CuZn(110) deposited on delafossite-structured CuAlO2(01−12) | ML-r²SCAN+rVV10 with HSE06 band edges | Schottky barrier to the conduction band: 1.7 eV
cubic Cr4GeTe8 (space group F-43m) | ML-r²SCAN+rVV10 | predicted VBM–CBM gap: 0.0 eV
orthorhombic Cu2SbUSe4(110) surface (space group Pmn21), from the bulk band edges | ML-HSE06 | IP: 5.4 eV
CuAlW2N4 (space group Pnnm), at 300 K | ML-r2SCAN | κ_lat without phonon-isotope scattering: 31 W m-1 K-1
tetragonal Ba4Sr3Au(100) surface (space group P4/mmm) | an ML model of the study of adsorption in HSE06+D4 (starting from r²SCAN's structures) | E_ads(S) from HSE06+D4: -3.4 eV
Y5Ge3/AlN(0001) Schottky junction | ML-r2SCAN | specific interface energy γi: 1.5 J m⁻²
trigonal Ca2CoRhO6 (space group P-3m1) | ML-r2SCAN | plasma energy ħω_p: 1.6 eV
TaY gate on amorphous SiO2 | ML-r2SCAN (remark: a learned potential made the glass; this method failed a lab check) | effective work function: 3.2 eV
YSi2(11-20) [P6/mmm] on GaN(100) [F-43m] | ML-r²SCAN+rVV10 with HSE06 band edges (remark: this method failed a lab check) | Schottky barrier to the conduction band: 0.8 eV
LiMgP (space group P-43m) | ML-HSEsol | static dielectric constant: 12
a-Si-In-O (cation ratio Si:In = 62:38) | ML-r²SCAN with HSE06's shift (remark: a learned potential made the glass; this method failed a lab check) | predicted Tauc optical gap: 4.0 eV
hexagonal ScCu3Ga2 (space group P6/mmm) | ML-r2SCAN | ρ(300 K): 17 μΩ cm